Estimated by a model fitted to DFT

Formula	Functional	Remark	W_sep [J m-2]
trigonal germanium dioxide (10-11) on rubidium tetrafluoroaluminate (001)	ML-estimated r2SCAN+rVV10	-	0.2
BaCu2O2(100) on InGaO3(0001)	ML-estimated r2SCAN+rVV10	-	1.1
tantalum phosphide (101) on potassium trisulfide (110)	ML-estimated r2SCAN+rVV10	this method failed a lab check: work of separation	0.9
polonium(100) on FeCo(110)	ML-estimated r2SCAN+rVV10	-	2.1